# Estimates from a network trained on simulations for possibly hypothetical materials (not first-principles results)

With ML-DFT-r2SCAN, we obtain for Co and Th on each other's sites in Co2ThAl (space group I4mm) (charge: 0) a swap energy ΔE$_{swap}$ for two nearby atoms of 3.82 eV.

With ML-r²SCAN+rVV10, we obtain for LiAgIn2S4 (space group I-4) an average LTC at 300 K excluding isotope scattering, from r2SCAN Boltzmann transport calculations of 2.25 W/m-K.